Machine-learning estimates, not calculations

Crystal & System & Theory & Remark & -3/-5 level, VBM-referenced [eV] \\
\hline
ferroelectric orthorhombic HfO2 & single Mn atom replacing Hf adjacent to an empty O lattice site & ML-HSE06 & shallow levels aren't counted & 5.72 \\